However they are worded, all statements below give machine-learned estimates of the named method's results, not calculations or measurements. Some random noise has been added.

The short answer is that the estimated r2SCAN film-substrate work of separation (including relaxation, with the impurity remaining on the surface where it is more stable) for the Au(111)/KCl(001) (rock salt structure) interface with 13.7 atoms/nm² of B (remark: not checked against measurements) is 0.01 J/m².
The segregation energy (minimum dopant energy over interface sites minus its energy within the semiconductor) for a single N atom replacing Si at the boundary between Si(111) and a film of Hf3Si2 (remark: an idealized interface), according to estimated r2SCAN, is -2.8 eV.
Going by estimated r2SCAN+rVV10, the relaxed separation energy per unit area for the Ga(010)-on-W2C(111) (ζ-Fe2N structure) interface carrying 6.8e14 S atoms per square centimetre (remark: this method has passed no lab check, and failed one on pairs that react) should be 1.2 J/m2.
For a system consisting of the defect in silicon made by adding a single N interstitial to a monovacancy with three Zn substituted in its first shell, the estimated HSE06 interstitial trapping energy (energy before capture minus energy after, neutral charge states throughout) is 3.27 eV.
The neutral-state binding energy that estimated HSE06 assigns to Pt occupying one Si site and interstitial W on neighbouring sites in SiGe (F-43m) is 1.66 eV.
The estimated r2SCAN+rVV10 number for the interfacial work of separation (both surfaces relaxed, impurity retained by the one that binds it more strongly) of the Os(0001)/rhenium diboride-type ReB2(11-20) junction incorporating S at a dose of 4.0e14 cm^-2 (remark: this method has passed no lab check, and failed one on pairs that react) is 2.9 J/m2.
Within estimated r2SCAN, the dopant segregation energy for one Mo atom in an interstitial position at the buried interface of NiSi2-covered Si(110) (remark: an idealized interface) comes to -2.43 eV.
Estimated r2SCAN puts the separation energy per unit area (after relaxation, impurity kept on the side that minimizes the energy) for Hf-ended HfB2(0001) (aluminium diboride structure) coated with Pb(111), with 6.5 atoms/nm² of C at the boundary (remark: not checked against measurements) at about 1.28 J/m2.
According to estimated HSE06, the defect-pair binding energy (all species neutral, positive for attraction) for the nearest-neighbour pair of F on the S sublattice and the O interstitial in bulk 2H-WS2 equals 1.3 eV.
